Within ML-r2SCAN+D4, the (2 0 1) surface of GeInSe$_6$ (C2/m) is found to have a work function of 5.35 eV.

Within ML-r2SCAN+rVV10, a Sn(100) contact to monolayer GeS is found to have a unrelaxed work of separation of 0.47 J/m².

Pa$_4$PdRh$_2$Ga (R$\bar{3}$m) was studied in ML-r²SCAN, where its shear modulus equals 30.5 GPa.

Within ML-r²SCAN, a-Co$_{56}$Ta$_{16}$B$_{28}$ (at.%) (remark: a learned potential made the glass; the modulus is about 15% above a fully relaxed glass's) is found to have a Young's modulus of 215 GPa.

ZnAl$_2$P$_2$Se (Cmc2$_1$) was studied in ML-HSEsol, where its estimated band gap equals 2.82 eV.

Within ML-r²SCAN, the (10$\bar{1}$2) surface of Sc$_2$Pd$_3$In (P$\bar{3}$m1) is found to have an adsorption energy of O by r2SCAN of -2.09 eV.

Within ML-r2SCAN+rVV10 with HSE06 band edges, a NbC(100) contact to monolayer ZrNCl (remark: this method failed a lab check) is found to have an electron barrier of 0.06 eV.

Within an ML model of the study of a defect (r2SCAN+rVV10, against HSE06's band edges), Pb replacing Tl in TlAg$_2$GaS$_4$ (I$\bar{4}$) (remark: further charges may be stable) is found to have a defect's formation energy in mid-gap, under the growth that favours it of 0.33 eV.

amorphous Si67Mo27Ca6 oxide was studied in ML-r2SCAN+rVV10 (remark: a learned potential made the glass), where its Young's modulus equals 52.8 GPa.

Gd$_2$Nb$_2$O$_7$Cl$_2$ (C2/m) was studied in ML-r²SCAN, where its estimated band gap equals 3.18 eV.

KLaIrF$_7$ (Ibca) was studied in ML-HSE, where its estimated band gap equals 4.15 eV.

Within ML-r2SCAN+rVV10 with HSE06 band edges, SiB$_3$(010) contacted by Ti$_2$GaN(0001) (remark: this method failed a lab check) is found to have an electron barrier of 0.76 eV.

O vacancy in C13H16N4O5 (Cc) was studied in ML-DD-RSH-CAM (remark: further charges may be stable), where its transition level above valence band (+1/0) equals 1.14 eV.

Within ML-HSE, RaCuCr$_2$O$_8$ (P$\bar{1}$) is found to have an estimated band gap of 3.24 eV.

a NbGe$_2$(0001)/Rb$_2$Se(111) stack was studied in ML-r2SCAN+rVV10 (remark: this method failed a lab check), where its work of separation equals 0.53 J/m².

Within ML-r²SCAN, a neutral Sb vacancy in MgSbNO6 (P2) (Sb-rich) is found to have a formation energy of 10.19 eV.